Estimates, from a fitted model

For each compound: ML-estimated E_g [electron volts]; ML-estimated electronic dielectric constant; ML-estimated formation enthalpy [eV/atom]
YbP2BiO8: 3.5, 3.32, -2.70
CsK8(B7O12)3: 6.0, 2.32, -2.65
Zr4Tl4P6Se25: 1.5, 7.2, -0.65
K3Si2P3O13: 7.6, 2.51, -2.77
Ga0.55In1.45Se3: 2.0, 6.6, -0.70
Rb2Al2In2Te3S4: 2.4, 5.0, -1.03
Bi3Si2S8Br: 1.6, 8.5, -0.58
Cs2GeTeO6: 4.2, 2.96, -1.77
MgAg2S4Sn: 2.2, 5.4, -0.65
Ba4In0.94Ga0.06AgSe6: 2.3, 5.8, -1.69
Y2Se2S: 2.4, 6.5, -2.26
TaAsS5: 1.8, 6.7, -0.54
K3CrC6Bi6: 0.69, 8.9, 0.22
Hg3Te2H4O11: 3.0, 3.75, -0.90
In1.5Al0.5BeSe4 [I-4, no. 82]: 2.4, 6.2, -0.80
Ba2.91Sr0.09GeSb2Se8: 1.1, 8.0, -1.17